None of the values below was calculated or measured; each is a machine-learned estimate of what the named method would yield. Some random noise has been added.

At the estimated HSE06 level, the pairing energy (isolated neutral defects minus neutral pair, positive if bound) for anatase TiO2 in which the O monovacancy has captured a single Nb interstitial is 0.46 eV.
For a pair of adjacent defects in ZrSiO4 (I41/amd) comprising interstitial Fe and Ni substituting for Zr, estimated HSE06 gives the binding energy (separated minus paired, all defects neutral) as about 6.9 eV.
Property: binding energy; system: the Bi-on-C substitution as a nearest neighbour of Zn occupying one Si site in 4H-SiC (remark: all defects neutral); estimated HSE06 value: about 3.9 eV.
The value we adopt for the estimated HSE06 defect-pair binding energy of a defect pair in θ-Al2O3 with one Au atom in an interstitial position next to Al at an interstitial site (remark: all defects neutral) is 2.0 eV.
Using estimated HSE06, we find that the binding energy (cost of moving the two defects far apart, all species neutral) for the nearest-neighbour configuration of one In atom in place of a host Zr atom and C at a site normally held by O in Hf0.5Zr0.5O2 in hafnia's polar orthorhombic form, with Hf and Zr in alternate (001) planes is 1.27 eV.
For reference, the estimated HSE06 pair binding energy for a defect pair in BN (P63/mmc) with the Se-on-N substitution next to the Cl interstitial (remark: all defects neutral) is 4.9 eV.
Method: estimated HSE06; property: binding energy (cost of moving the two defects far apart, all species neutral); structure: the first-neighbour pair formed by N occupying one As site and the C-on-Al substitution in AlAs (F-43m); value: 0.3 eV.
For a single F atom replacing O as a nearest neighbour of the Zr vacancy in HfZrO4, we find the estimated HSE06 neutral-pair binding energy to be 5.2 eV.
Within the estimated HSE06 approximation, the neutral-state binding energy for a complex of the V_S defect and the Li_W substitutional defect at nearest-neighbour separation in monolayer WS2 takes the value about 1.53 eV.
In the estimated HSE06 description of the H_As substitutional defect paired with substitutional Si on the As site at nearest-neighbour distance in In0.5Ga0.5As, with In and Ga in alternate (001) planes (the real alloy is mostly random), the binding energy (cost of moving the two defects far apart, all species neutral) is 0.3 eV.
Turning to Al2O3 (C2/m) with one As atom in place of a host O atom sitting right next to B occupying one Al site, the estimated HSE06 pair binding energy (neutral charge states, negative if unbound) amounts to 0.4 eV.
